Predictions of a model fitted to DFT.

formula, space group, theory, hole mass parallel to the c-axis [m_0]
BaO6SnW, "Pnma, no. 62", ML-DFT (r2SCAN), 8
F5LaTl2, "Cmcm, no. 63", ML-DFT (r2SCAN), 1.5
ZrHSBr, R3m, ML-r2SCAN+rVV10, 1.6
O9Sb2Zn4, "P-3c1, no. 165", ML-r2SCAN+U, 3
CsF6GaPt, "P312, no. 149", ML-DFT (r2SCAN), 49
AsN6OP3, "R-3m, no. 166", ML-DFT (r2SCAN), 2.1
CsKO3Se, "P-3m1, no. 164", ML-DFT (r2SCAN), 2.8
F6Fr2KPd, "I4/mmm, no. 139", ML-DFT (r2SCAN), 14
SrTe2Bi6, Cmcm, ML-DFT (r2SCAN), 0.6
Ir2Se4Sr, "R-3m, no. 166", ML-r2SCAN+rVV10, 1.1
CuPo2Rb2, "Immm, no. 71", ML-r2SCAN+rVV10, 4
AuCl6K5Tc, "Cmmm, no. 65", ML-r2SCAN+rVV10, 4
CeLi3F7, Cm, ML-DFT (r2SCAN), 8
Y4MnS7, Cm, ML-DFT (r2SCAN), 1.6
AsGeMg4NSr2Te, "Cmcm, no. 63", ML-DFT (r2SCAN), 0.8
Cr2O4(N2O7), R-3m, ML-DFT (r2SCAN), 15